Predictions of a model fitted to DFT (not calculations)

formula; space group; theory; largest on-site spin moment (sphere-integrated) [μ_B]
CuNi2Co3O8 (copper nickel cobalt oxide); R3m; ML-r²SCAN; 1.39